Surrogate-model predictions.

Q: What does ML-r2SCAN give for the Ta-Nb-Al compound TaNbAl₂ (space group Fm-3m, no. 225)?
A: The DOS at EF with SOC is 0.466 per eV per atom.